Crystal  Symmetry  Functional  Highest LO phonon frequency at Γ [cm-1]
MgMn₃Cr₈O₁₆  No. 14  ML-r2SCAN+U  696
yttrium hydride oxide  No. 216  ML-r2SCAN  1206
CsH2TaO4  R32  ML-r2SCAN  3079
AcSF  No. 187  ML-r2SCAN  377
LiHF2  R-3m  ML-r2SCAN  1939
K₂GaF₅  No. 128  ML-r2SCAN  595
Ag₂TiWO₆  No. 146  ML-r2SCAN  850
Ba4Cu6Sn5Se13S4  Cm  ML-r2SCAN  342
Ra₂CaNpO₆  No. 12  ML-r2SCAN+U  715
K₃Y₂Ag₃Bi₄Se₁₂  No. 147  ML-r2SCAN  209
Be₃CrN₄  No. 31  ML-r2SCAN  1046
Co₆Mo₃P₄Ir₂O₂₄  No. 9  ML-r2SCAN+U  1086
MgAs₂Se₄  No. 12  ML-r2SCAN+rVV10  293
Na₂P₂S₆  No. 11  ML-r2SCAN  688
RbGdSe2  R-3m  ML-r2SCAN+rVV10  196
Ba3Si6O9N4  P3  ML-r2SCAN  1158